These calculated values have been blurred a little, so none is exact

baddeleyite-type HfO₂, calcium–tin defect pair (Ca_Hf–Sn_Hf) / approximate HSE06 (remark: the host may rearrange around Ca_Hf–Sn_Hf(0); the host may rearrange around Ca_Hf(0)) / pair binding energy (Fermi level at the host's own trapped hole's level, positive means attraction): 0.59 eV